Ca2V2NiO8 [P21/c]; ML-HSE06 hybrid DFT; electronic dielectric constant: 3.69